PdGa5 in contact with Si(111), with interfacial Ir / ML-DFT (r2SCAN) / interface energy E_int: -0.03 J m-2
Pt3Sn in contact with Si(111), with interfacial P / ML-DFT (r2SCAN) / interface energy E_int: -0.99 J m-2
ScRh3 in contact with AlSb(110) / ML-DFT (r2SCAN) / interface energy E_int: -0.31 J m-2
Cr3Ge in contact with GaN(10-10) / ML-DFT (r2SCAN) / interface energy E_int: 2.34 J m-2
YAs on ZnSe(110) / ML-DFT (r2SCAN) / interface energy E_int: -0.36 J m-2
VRh in contact with Ga2AsSb(001) / ML-DFT (r2SCAN) / interface energy E_int: 0.38 J m-2
Zr3Si2 in contact with H-terminated diamond(001) / ML-DFT (r2SCAN) / interface energy E_int: 2.17 J m-2
TiIr in contact with diamond(110) / ML-DFT (r2SCAN) / interface energy E_int: 3.25 J m-2